* tetragonal ZnSiAlO4 [I-4, no. 82]: ML-r²SCAN+U B0 86 GPa